Surrogate-model predictions (not first-principles results):

NiPN4·H2N (C2/c), (010) surface, from the bulk band edges
functional: ML-DFT-HSE06
VBM depth below vacuum: 6.8 eV

Li2CuSiO4 (Pmn21), (010) surface plane, from the bulk band edges
functional: ML-r2SCAN+U
VBM depth below vacuum: 5.5 eV

Mg6GaN5 (P63/mcm), (10-11) surface plane, from the bulk band edges
functional: ML-DFT-HSE06
VBM depth below vacuum: 4.6 eV

Ba3Cd2Se6 (C2/c), (001) surface plane, from the bulk band edges
functional: ML-r2SCAN+rVV10
VBM depth below vacuum: 4.8 eV

Sm2AlCrO6 (P21/c), (102) surface, from the bulk band edges
functional: ML-DFT-HSE06
remark: 4f levels left out
VBM depth below vacuum: 6.5 eV

Cr2LuF9 (P-3m1), (0001) surface, from the bulk band edges
functional: ML-DFT-HSE06
VBM depth below vacuum: 10.2 eV

KTlRe2O8 (I-4), (102) surface plane, from the bulk band edges
functional: ML-DFT-r2SCAN
VBM depth below vacuum: 7.0 eV

CuB4As2H4Br2 (C2/m), (100) surface plane, from the bulk band edges
functional: ML-DFT-HSE06
VBM depth below vacuum: 6.2 eV

CaMn4Si5O15 (P-1), (001) surface, from the bulk band edges
functional: ML-DFT-HSE06
VBM depth below vacuum: 6.4 eV

Sn3PbS4O16 (C2/m), (130) surface plane, from the bulk band edges
functional: ML-r2SCAN+rVV10
VBM depth below vacuum: 6.9 eV

LaTh2NbO8 (I-42m), (110) surface, from the bulk band edges
functional: ML-DFT-r2SCAN
VBM depth below vacuum: 6.0 eV

NaLiPbO3 (C2/m), (20-1) surface plane, from the bulk band edges
functional: ML-DFT-HSE06
VBM depth below vacuum: 6.5 eV

TaV3O10 (P-4m2), (001) surface plane, from the bulk band edges
functional: ML-DFT-HSE06
VBM depth below vacuum: 8.4 eV

Ba3ThAg4O7 (I41/amd), (100) surface, from the bulk band edges
functional: ML-DFT-r2SCAN
VBM depth below vacuum: 4.0 eV

Ra2Gd2NiTe2O12 (R-3), (10-11) surface, from the bulk band edges
functional: ML-r2SCAN+U
VBM depth below vacuum: 5.4 eV

scandium vanadate (C2/m), (100) surface plane, from the bulk band edges
functional: ML-DFT-r2SCAN
VBM depth below vacuum: 8.9 eV

KNiI3 (P63/mmc), (10-10) surface plane, from the bulk band edges
functional: ML-r2SCAN+U+rVV10
VBM depth below vacuum: 5.5 eV

ZnSe (F-43m), (110) surface, from the bulk band edges
functional: ML-DFT-HSE06
VBM depth below vacuum: 6.3 eV

chromium tantalate (C2/m), (110) surface plane, from the bulk band edges
functional: ML-r2SCAN+U
VBM depth below vacuum: 6.2 eV

Na3TlF6 (R-3), (01-12) surface, from the bulk band edges
functional: ML-DFT-r2SCAN
VBM depth below vacuum: 7.7 eV

Na2V2Ni3Cl14 (P1), (321) surface, from the bulk band edges
functional: ML-DFT-HSE06
VBM depth below vacuum: 7.9 eV

Ca10Sc6CdO20 (P-3), (0001) surface plane, from the bulk band edges
functional: ML-DFT-HSE06
VBM depth below vacuum: 5.2 eV

Ra5TeSe4 (Immm), (105) surface plane, from the bulk band edges
functional: ML-DFT-HSE06
VBM depth below vacuum: 4.7 eV

La2Mo2O7 (Pnnm), (210) surface plane, from the bulk band edges
functional: ML-DFT-HSE06
VBM depth below vacuum: 4.5 eV